{"formula": "melt-quenched amorphous B₂O₃–SiO₂–GeO₂ (42.9 mol% B₂O₃, 30 mol% SiO₂, 27.1 mol% GeO₂)", "xc": "ML-r²SCAN+rVV10", "remark": "a learned potential made the glass", "density [g/cm³]": 2.33}
{"formula": "hexagonal AlSb (aluminum antimonide)", "sg": "#186", "case": "(112̄0) surface", "xc": "ML-r2SCAN", "surface energy [J/m²]": 0.57}
{"formula": "tetragonal LaRh₄B₄", "sg": "#137", "case": "migration of the B vacancy, path: the easiest", "xc": "ML-r²SCAN on a learned potential's paths", "migration barrier [eV]": 2.00}
{"formula": "Ga2Al2SnO8", "sg": "C2/m", "xc": "ML-r2SCAN", "static dielectric constant": 9.1}
{"formula": "Au2Zn", "sg": "Cmcm", "case": "(130) surface", "xc": "ML-r2SCAN", "surface energy [J/m²]": 0.91}
{"formula": "orthorhombic ZnIr(100) surface", "sg": "#51", "xc": "ML-RPBE", "adsorption energy of N by RPBE [eV]": 0.10}
{"formula": "tetragonal BaNa₂O₂", "sg": "#141", "case": "Ag substituting for Na", "xc": "ML-r²SCAN with HSE06 band edges", "remark": "further charges may be stable", "transition level above valence band (+1/0) [eV]": 0.88}
{"formula": "Cs3NdInBr9", "sg": "Cc", "case": "(010) surface, from the bulk band edges", "xc": "ML-r²SCAN+rVV10", "remark": "4f levels left out", "ionization potential [eV]": 6.81}
{"formula": "bilayer TaS2I2", "xc": "ML-r²SCAN+rVV10", "remark": "this method failed a lab check", "work of separation [J/m²]": 0.227}
{"formula": "trigonal ScGa₈V₇O₂₄(011̄1) surface", "sg": "#164", "xc": "ML-r²SCAN+rVV10", "ionization potential [eV]": 4.51}
{"formula": "monoclinic C₈H₁₄N₄O₄S₂Cd", "sg": "#15", "xc": "ML-r²SCAN+rVV10", "mean electron effective mass [electron masses]": 4.0}
{"formula": "orthorhombic Be₂SiO₄ (beryllium silicate)", "sg": "#61", "case": "O self-interstitial", "xc": "an ML model of the study of a defect (r²SCAN, against HSE06's band edges)", "remark": "further charges may be stable", "defect's formation energy in mid-gap, under the growth that favours it [eV]": 3.53}
{"formula": "melt-quenched amorphous La₂O₃–WO₃ (88.7 mol% La₂O₃, 11.3 mol% WO₃)", "xc": "ML-r²SCAN+rVV10", "remark": "a learned potential made the glass", "formation energy [eV/atom]": -3.59}
{"formula": "LaAl0.5Sc0.5O3/SrSnO3 on GdScO3(001)", "xc": "an ML model of a dielectric-dependent hybrid + spin-orbit coupling", "remark": "this method failed a lab check", "electron barrier from the first layer into the second [eV]": -2.56}
{"formula": "IrSi/α-Ga₂O₃(112̄0) interface", "xc": "ML-r2SCAN", "interface energy [J/m²]": 0.10}
{"formula": "monoclinic KLiInF₅", "sg": "#15", "xc": "ML-PBEsol+U", "static dielectric constant": 6.55}